Estimates for ideal, clean interfaces

- P6₃/mmc Mg(0001)/Fm3̄m Li₂Se(111) stack: ML-estimated r2SCAN+rVV10 (remark: this method failed a lab check: work of separation) work of interfacial separation 0.28 J/m2
- Im3̄m Na(110)/P4/mbm Mo₃B₂(100) stack: ML-estimated r2SCAN+rVV10 work of interfacial separation 1.54 J/m2
- R3̄m CuInO₂(011̄2)/P6₃mc GaN(101̄0) stack: ML-estimated r2SCAN+rVV10 work of interfacial separation 1.45 J/m2
- P6₃/mmc Tc(0001)/R3̄m KNdS₂(0001) stack: ML-estimated r2SCAN+rVV10 (remark: this method failed a lab check: work of separation) work of interfacial separation 0.47 J/m2
- P6₃/mmc TiSe(101̄0)/Fm3̄m KH(110) stack: ML-estimated r2SCAN+rVV10 (remark: this method failed a lab check: work of separation) work of interfacial separation 0.24 J/m2
- Pm3̄m HfIr₃(111)/P6₂22 TaGe₂(0001) stack: ML-estimated r2SCAN+rVV10 work of interfacial separation 4.83 J/m2
- Fm-3m HgPo(110) on Pm-3m NiAl(110): ML-estimated r2SCAN+rVV10 work of interfacial separation 1.71 J/m2
- Pmmn Cu₃Sn(100)/P4/mmm TaRu(110) stack: ML-estimated r2SCAN+rVV10 work of interfacial separation 3.41 J/m2
- P4/mmm FePt(100)/Pbca PdS₂(001) stack: ML-estimated r2SCAN+rVV10 (remark: this method failed a lab check: work of separation) work of interfacial separation 1.79 J/m2
- Pm3̄m CoAl(111)/P6₃/mmc WSe₂(0001) stack: ML-estimated r2SCAN+rVV10 (remark: this method failed a lab check: work of separation) work of interfacial separation 1.21 J/m2
- P4/mmm CoPt(100) on P6/mmm SrPd5(0001): ML-estimated r2SCAN+rVV10 work of interfacial separation 3.79 J/m2
- Im-3m Ta(111) on R-3m Y2C(0001): ML-estimated r2SCAN+rVV10 work of interfacial separation 2.51 J/m2
- Imm2 Cu₂SnTe₃(010)/P3̄m1 Ti₂O(101̄0) stack: ML-estimated r2SCAN+rVV10 work of interfacial separation 2.61 J/m2
- Pmmn Ag₃Sn(001)/Pmn2₁ Cu₂ZnSiS₄(110) stack: ML-estimated r2SCAN+rVV10 (remark: this method failed a lab check: work of separation) work of interfacial separation 0.52 J/m2
- Pnma SrNbO₃(100)/Fd3̄m ZnGa₂O₄(110) stack: ML-estimated r2SCAN+rVV10 (remark: this method failed a lab check: work of separation) work of interfacial separation 2.5 J/m2
- P4₂/mnm TiO₂(101)/Fm3̄m Rb₂O(111) stack: ML-estimated r2SCAN+rVV10 work of interfacial separation 0.5 J/m2
- P6/mmm HfB2(10-11) on I-42m V3S(110): ML-estimated r2SCAN+rVV10 work of interfacial separation 4.06 J/m2
- Pmmn Cu3Sn(100) on R-3m RbHoSe2(10-14): ML-estimated r2SCAN+rVV10 (remark: this method failed a lab check: work of separation) work of interfacial separation 0.65 J/m2
- Pm-3m TbHg(100) on P4/nmm PaAs2(001): ML-estimated r2SCAN+rVV10 work of interfacial separation 2.44 J/m2
- P4/mmm NbIr(110) on P21/c ZnAs2(100): ML-estimated r2SCAN+rVV10 (remark: this method failed a lab check: work of separation) work of interfacial separation 2.43 J/m2
- P6₃/mmc Tc(0001)/R3̄c Al₂O₃(0001) stack: ML-estimated r2SCAN+rVV10 (remark: this method failed a lab check: work of separation) work of interfacial separation 2.31 J/m2
- MoN(0001)/Rh(001) interface: ML-estimated r2SCAN+rVV10 (remark: this method has passed no lab check, and failed one on pairs that react) work of separation (WoS) 3.88 J/m2
- Re(0001) on Sr2TiO4(001) (K2NiF4 structure): ML-estimated r2SCAN+rVV10 (remark: this method failed a lab check: a work of adhesion's change between two substrates) work of separation (WoS) 1.09 J/m2
- P2₁3 RhSi(111)/Pm3̄m BaMoO₃(111) stack: ML-estimated r2SCAN+rVV10 work of interfacial separation 3.15 J/m2